Machine-learning estimates, not calculations

formula & method & remark & result \\
\hline
Ru5Si3 (010)/AlN (10-10) junction & ML-predicted r2SCAN+rVV10 & this method failed a lab check: work of separation & separation work 2.37 J/m^2 \\
Al3Sc (111) deposited on rutile-structured SnO2 (101) & ML-predicted r2SCAN+rVV10 & this method failed a lab check: a work of adhesion's change between two substrates & ideal work of separation (W_sep) 3.71 J/m^2 \\
HfTe5 (010)/Mg3Sb2 (0001) junction & ML-predicted r2SCAN+rVV10 & this method failed a lab check: work of separation & separation work 0.4 J/m^2 \\
Na (100)/MgI2 (0001) junction & ML-predicted r2SCAN+rVV10 & this method failed a lab check: work of separation & separation work 0.17 J/m^2 \\
Ru (10-10)/Bi2O2Te (112) junction & ML-predicted r2SCAN+rVV10 & this method failed a lab check: work of separation & separation work 1.94 J/m^2 \\
AuSn4 (010)/Na2HgO2 (001) junction & ML-predicted r2SCAN+rVV10 & this method failed a lab check: work of separation & separation work 0.51 J/m^2 \\
FeP2 (101)/AlAs (100) junction & ML-predicted r2SCAN+rVV10 & - & separation work 2.21 J/m^2 \\
CuSe2 (010)/Mn5Ge3 (10-10) junction & ML-predicted r2SCAN+rVV10 & - & separation work 1.74 J/m^2 \\
YPd3 (110)/Sc2Te3 (001) junction & ML-predicted r2SCAN+rVV10 & this method failed a lab check: work of separation & separation work 1.87 J/m^2 \\
FePt (100)/CuSe2 (101) junction & ML-predicted r2SCAN+rVV10 & - & separation work 2.41 J/m^2 \\
tetragonal MoO2 (001)/MgPd (100) junction & ML-predicted r2SCAN+rVV10 & - & separation work 2.15 J/m^2 \\
RuAl (100)/PdAs2 (111) junction & ML-predicted r2SCAN+rVV10 & - & separation work 4.3 J/m^2 \\